A fitted model's guesses (not simulated directly).

TiNa₂O₃ (Pca2₁, no. 29) / ML-DFT (r2SCAN) / Young's modulus (Y): 66 GPa
Hg10Zn10Ge2Si18AsN39 (P1) / ML-DFT (r2SCAN) / Young's modulus (Y): 237 GPa
Pd₄La₃Si₂ (C2/m, no. 12) / ML-DFT (r2SCAN) / Young's modulus (Y): 59 GPa
HfThGa6Cu2 (I4mm) / ML-r²SCAN+rVV10 / Young's modulus (Y): 161 GPa
Mn₆Cr₅V (Cmmm, no. 65) / ML-DFT (r2SCAN) / Young's modulus (Y): 171 GPa
Zn₃CuIr₂Ba₃ (P6̄2m, no. 189) / ML-DFT (r2SCAN) / Young's modulus (Y): 51 GPa
Ca2Pd2Ag (C2/c) / ML-DFT (r2SCAN) / Young's modulus (Y): 65 GPa
MoNa₃O₃F₃ (R3, no. 146) / ML-DFT (r2SCAN) / Young's modulus (Y): 64 GPa